{"compound": "Ca3Sc2Ti3O12", "space_group": "Ia-3d", "method": "ML-HSE06", "ε_inf": 3.60}